To the reader: each result here is what a machine-learned model estimates the named functional would give, not a calculation or measurement. Some random noise has been added.

The ML-predicted HSE06 data give the neutral binding energy (referenced to the two isolated neutral defects, positive if pairing is favoured) for germanium with one vanadium atom in an interstitial position sitting right next to Cu on the Ge sublattice as about 2.35 eV.
Entry for a single Mo interstitial trapped by a monovacancy with one Bi substituted in its first shell in Ge: ML-predicted HSE06 interstitial binding energy (relative to the existing neutral cluster and a distant neutral interstitial, positive if bound) = about 2.71 eV.
Turning to the Ir(111)/baddeleyite-type ZrO2(001) interface with 9.9 Cl atoms per square nanometre (remark: this method failed a lab check: a work of adhesion's change between two substrates), the ML-predicted r2SCAN+rVV10 relaxed work of adhesion amounts to 0.4 J/m2.
Note that the ML-predicted HSE06 neutral complex binding energy for the Zn_i defect paired with one Si atom in place of a host O atom at nearest-neighbour distance in Sc2O3 is about 3.9 eV.
Our ML-predicted HSE06 estimate of the complex binding energy (sum of the two neutral formation energies minus that of the neutral pair) for the H adatom in the first coordination shell of substitutional H on the Mo site in monolayer MoTe2 is 1.3 eV.
Applied to the nearest-neighbour pair of the Nb_i defect and Cl on the Te sublattice in ZnTe, ML-predicted HSE06 gives the binding energy (cost of moving the two defects far apart, all species neutral) as 0.9 eV.
At the ML-predicted r2SCAN level, the solute segregation energy (energy with the dopant at its preferred interface site less that with it in the semiconductor) for Be occupying one Ge site at the buried interface of SrSi (relaxed from COD 1538529)-covered Ge(001) (remark: an idealized interface) is -0.8 eV.
Turning to the Ga_Si substitutional defect at the plane of contact between Mo3Ga and Si(001) (remark: an idealized interface), the ML-predicted r2SCAN interface segregation energy (referenced to the dopant inside the semiconductor, negative if the best interface site attracts it) amounts to -0.9 eV.
Checked the ML-predicted HSE06 incremental interstitial binding energy for germanium containing the Ni interstitial attached to the dopant-decorated vacancy Ga2V (remark: all defects neutral) and got 2.5 eV.
For a pair of adjacent defects in SiGe, ordered as zinc blende (the real alloy is random) comprising a single Sr atom replacing Ge and a single Fe atom replacing Ge, we find the ML-predicted HSE06 binding energy (energy released when two neutral defects form a neutral pair) to be 1.2 eV.
